Ag1 Ba3 Bi1 O10 Zn3 (space group Cm), evaluated at temperature T = 300 K by ML-DFT-r2SCAN -> phonon thermal conductivity of the isotopically pure crystal 1.7 W/mK
F6 W1 Zn1 (space group R-3) by ML-PBEsol+U -> static ε_r 7
Ba1 Li1 Te3 Y1 (space group Cmcm) by ML-r²SCAN+rVV10 -> bulk modulus K 35 GPa
Ca2 Mg1 O3 (space group P-3m1), Li_{Mg} defect by an ML model of the study of a defect (r²SCAN, against HSE06's band edges, with one trapped carrier's self-interaction removed) (remark: further charges may be stable) -> E_f(defect) at E_F = (E_V + E_C)/2 for the most favorable chemical potentials -0.7 eV
Co1 Cr3 O16 P4 (space group Pm) by ML-r²SCAN+U -> average electron effective mass 11 m₀
a-Co–Zr–Fe–B (30 at.% Co, 21 at.% Zr, 11 at.% Fe and 38 at.% B) by ML-DFT-r2SCAN (remark: a learned potential made the glass) -> formation energy per atom (E_form) -0.3 eV/atom
Al1 Ta1 Ti8 V2 (space group P6/mmm) by ML-DFT-r2SCAN -> plasma frequency 2.1 eV
Ag2 Ge6 Sn3 Y1 (space group R3) by ML-DFT-r2SCAN -> estimated energy band gap 0.0 eV
N6 Si3 Y2 (space group R-3c) by ML-DFT-r2SCAN -> electronic dielectric constant 5.0
Ti3Al (0001) on MgRh2O4 (111) by ML-r²SCAN+rVV10 with HSE06 band edges (remark: this method failed a lab check) -> Schottky barrier height for electrons 0.7 eV
Al3 Ge2 O14 Sb1 Sr3 (space group P321), Ni_{Ge} defect by ML-DFT-HSE06 (remark: further charges may be stable) -> (0/-) thermodynamic transition level above the valence band edge 1.5 eV
Cu1 Pd5 Sc2 (space group Pbam) by ML-DFT-r2SCAN -> formation energy from the elements -0.8 eV/atom